The following values are all machine-learning estimates of the named functional's results, rather than calculations or measurements. Some random noise has been added.

Our ML-r2SCAN estimate of the segregation energy per dopant atom for the W/SiGe(001) heterointerface hosting substitutional Ga (remark: an idealized interface) is -0.2 eV.
Within ML-r2SCAN, the segregation energy for interstitial Cl at the boundary between Si(110) and a film of Ca (remark: an idealized interface) comes to about -6.21 eV.
Next is N at an interstitial site at the TiSi/SiGe(001) interface (remark: an idealized interface), where ML-r2SCAN puts the interface segregation energy (lowest-energy interface site minus semiconductor bulk site) at -2.20 eV.
If you need the segregation energy (energy change on moving the dopant from inside the semiconductor to its most stable interface site) for Zn at a site normally held by Si at the interface that Si(111) forms with CaGe2 (remark: an idealized interface), ML-r2SCAN gives about -0.6 eV.
